Learned estimates of DFT results for real and hypothetical materials (not calculations).

Calculations on ordered Zr₀.₇₅Ti₀.₂₅O₂ (space group P-1) with ML-DFT-r2SCAN yield a highest longitudinal-optic (LO) polar mode frequency of 814 cm⁻¹.

Calculations on LiCrGeO4 (space group P-4m2) with ML-r²SCAN+U+rVV10 and r²SCAN+U yield a highest longitudinal-optic (LO) polar mode frequency of 793 cm⁻¹.

Calculations on Ba₅GeTe₆ (space group C2/m) with ML-r²SCAN+rVV10 and r²SCAN yield a highest longitudinal-optic (LO) polar mode frequency of 152 cm⁻¹.

Calculations on ordered Mg₀.₂₅Cd₀.₇₅S (space group R-3m) with ML-r²SCAN and r²SCAN+rVV10 yield a highest longitudinal-optic (LO) polar mode frequency of 325 cm⁻¹.

With ML-PBEsol+U, we obtain for the yttrium manganese oxide YMn₂O₄ (space group C2/c) a highest longitudinal-optic (LO) polar mode frequency of 652 cm⁻¹.

With ML-DFT-r2SCAN, we obtain for Ba2Ca2NbAlO8 (space group P21) a highest longitudinal-optic (LO) polar mode frequency of 867 cm⁻¹.

With ML-r²SCAN+U and HSE06, we obtain for cubic perovskite MnTlF₃ a highest longitudinal-optic (LO) polar mode frequency of 448 cm⁻¹.

Calculations on the cesium osmium tungsten fluoride Cs₁₀Os₂W₃F₃₅ (space group P4/m) with ML-r²SCAN+U and HSE06 yield a highest longitudinal-optic (LO) polar mode frequency of 661 cm⁻¹.